| formula | method | unrelaxed work of separation [J/m²] |
|---|---|---|
| 1L-α-In₂Se₃ (tetrahedral In down)/Cu(100) | ML-r2SCAN+rVV10 | 0.85 |
| monolayer ZrNCl on TaS2 | ML-r2SCAN+rVV10 | 0.24 |
| 1L-WSe₂/TiSe₂ | ML-r2SCAN+rVV10 | 0.29 |
| monolayer Bi2Te3 on Zn(0001) | ML-r2SCAN+rVV10 | 0.45 |
| 1L-GaSe/VN(100) | ML-r2SCAN+rVV10 | 0.44 |
| 1L-GaSe/TiN(100) | ML-r2SCAN+rVV10 | 0.59 |
| 1L-arsenene/TiTe₂ | ML-r2SCAN+rVV10 | 0.25 |
| monolayer BiOBr on Os(0001) | ML-r2SCAN+rVV10 | 0.50 |